Values estimated by a neural network for known or invented materials:

* hexagonal Nb4AlC3(0001) deposited on TiO2(110) [P42/mnm], coincidence cell 2: ML-r2SCAN+rVV10 with HSE06 band edges (remark: this method failed a lab check) electron barrier 0.4 eV
* HfSiBr4O14 [P212121]: ML-r2SCAN static permittivity 8